Task: estimate the ML-r2SCAN+rVV10 result for K<sub>8</sub>S<sub>7</sub>Br<sub>8</sub>O (space group #166) (remark: without LO-TO splitting).
Answer: highest optical phonon frequency at Γ 726 1/cm

Q: What does ML-r2SCAN+rVV10 give for two-layer CuCl<sub>2</sub> (remark: this method failed a lab check)?
A: The separation work is 0.211 J/m².

Task: estimate the ML-HSE06 on a learned potential's paths result for Te migration by the vacancy mechanism in CaLaCuTeSe2 (space group Cmcm) (charge: 1, path: the easiest).
Answer: E<sub>mig</sub> 1.49 eV

Task: estimate the ML-PBEsol + spin-orbit coupling result for La<sub>2</sub>AgPd<sub>2</sub>Pb (space group #75).
Answer: ρ(300 K) 55 μΩ-cm

Q: What does an ML model of a learned potential give for amorphous silicon aluminum tantalum oxynitride (Si<sub>0.76</sub>Al<sub>0.13</sub>Ta<sub>0.11</sub>O<sub>1.447</sub>N<sub>0.362</sub>)?
A: The mass density ρ<sub>m</sub> is 3.11 g/cm^3.

Task: estimate the ML-DFT (r2SCAN) result for the (102) surface of Sc7W3O20 (space group P-421c).
Answer: ionization energy 6.48 eV

Task: estimate the ML-DFT (r2SCAN) result for amorphous Ca–Ti–La alloy (75 at.% Ca, 17 at.% Ti and 8 at.% La) (remark: a learned potential made the glass).
Answer: material density 2.14 g/cm^3

Task: estimate the ML-r2SCAN+rVV10 result for P4mm BaTiO3(110) on Pnma NaMgF3(001) (remark: this method failed a lab check).
Answer: interface separation energy 1.98 J/m²

Task: estimate the ML-r2SCAN+rVV10 with HSE06 band edges result for N on O's site in AgVO3·H2O (space group Pnma) (remark: further charges may be stable).
Answer: E(+/0) - E<sub>VBM</sub> 0.77 eV

Task: estimate the ML-HSE06 + spin-orbit coupling result for the Al<sub>0.125</sub>In<sub>0.875</sub>As/Al<sub>0.5</sub>Ga<sub>0.5</sub>As<sub>0.125</sub>Sb<sub>0.875</sub> interface, coherently strained to (001)-oriented GaAs (remark: this method failed a lab check).
Answer: valence-band edge of the first layer above that of the second layer -0.60 eV

Task: estimate the ML-DFT (r2SCAN) result for Pt3Y on amorphous Al2O3 with 4.5 O/nm² between them (remark: a learned potential made the glass).
Answer: work of separation W<sub>sep</sub> without relaxation 2.94 J/m²

Q: What does ML-r2SCAN+rVV10 give for Ba12In3Ga4Ge (space group P-1)?
A: The formation energy from the elements is -0.43 eV atom⁻¹.